Calculated results with some random noise added

HfO2 [Pca21], F on O's site next to Zr on Hf's site
functional: approximate HSE06
remark: some electrons of F_O–Zr_Hf(-3) may be the host's own
transition level below conduction band (0/-3): 1.05 eV